Estimates, from a fitted model

Columns: ML-estimated highest phonon frequency [cm⁻¹]; ML-estimated formation enthalpy [eV atom⁻¹]; ML-estimated thermal conductivity [W/(m K)]; ML-estimated volume per atom [Å³]
RbCa$_2$ClO$_6$ = 1000 -1.83 1.4 15.2
Ta$_4$P$_3$Br$_9$O$_{13}$ = 1200 -2.10 2.1 21
NiMnEu$_2$O$_6$ = 630 -2.61 3.4 11.1
Fe$_{0.6}$Cu$_{0.4}$Al$_2$O$_4$ [Fd$\bar{3}$m] = 820 -2.85 6.5 9.6
BiGeTe$_3$ = 250 -0.18 0.71 32
SnLaP$_3$O$_{11}$ = 1200 -2.73 2.7 13.7
Eu$_{0.9}$Ba$_{0.1}$F$_2$ = 330 -4.12 2.2 16.4
IrNd$_2$O$_2$S$_3$ = 560 -2.20 2.9 17.9